Approximate values from a learned model for known or invented materials (not simulated directly).

* Hf3ZrC4 (Pm-3m), (310) surface: an ML model of the study of adsorption in HSE06 (starting from r²SCAN's structures) adsorption energy of H by HSE06 -0.73 eV
* CaCO3 (10−14)/W (110) interface: ML-r²SCAN+rVV10 with HSE06 band edges electron barrier 3.24 eV
* rhombohedral BiNdS2 (No. 166), (01-12) surface plane: ML-r²SCAN+rVV10 work function 4.07 eV
* monoclinic Co2Ge2O7 (No. 15): ML-DFT (r2SCAN) hole mass 6.8 m_e
* tetragonal Sn4GaNi5 (No. 123), (110) surface plane: an ML model of the study of adsorption in HSE06+D4 (starting from r²SCAN's structures) adsorption energy of OH by HSE06+D4 -0.01 eV
* orthorhombic ordered Cd0.25Mg0.75S (No. 31), Li at the Cd position, Δμ at the growth limit of lowest defect ΔHf: ML-r²SCAN+rVV10 with HSE06 band edges (remark: further charges may be stable) formation energy with Fermi level in mid gap 0.29 eV
* rhombohedral Sc6P5Se (No. 160): ML-DFT (r2SCAN) shear modulus 69 GPa
* cubic TiN (100)/cubic Y3Al5O12 (100) stack: ML-r²SCAN+rVV10 with HSE06 band edges (remark: this method failed a lab check) electron barrier 1.53 eV
* rhombohedral Ag9Ca2Ba (No. 166): ML-DFT (r2SCAN) plasma frequency 4.08 eV
* triclinic Sc5GeGa4 (No. 1): ML-DFT (r2SCAN) bulk modulus 82 GPa
* amorphous Si45N39Y16 oxynitride with 50% N: ML-r²SCAN+rVV10 (remark: a learned potential made the glass) density 3.86 g/cm³
* amorphous 30.3Al2O3·59.2HfO2·10.6Ga2O3: ML-r²SCAN+rVV10 (remark: a learned potential made the glass) formation energy -3.28 eV/atom
* B-terminated ScB2 (0001)/Pt (001) interface: ML-r²SCAN+rVV10 (remark: this method failed a lab check) work of separation 5.20 J/m²
* 1L-MoSe2 covered by a-La0.8Al0.2O1.5: ML-r²SCAN with hybrid band edges (remark: a learned potential made the glass; this method failed a lab check) electron barrier 3.34 eV
* rhombohedral GaLi3O3 (No. 148): ML-DFT (r2SCAN) electronic permittivity by r2SCAN 3.12
* amorphous In6Sb53Se41: ML-r²SCAN+rVV10 (remark: a learned potential made the glass) formation energy -0.12 eV/atom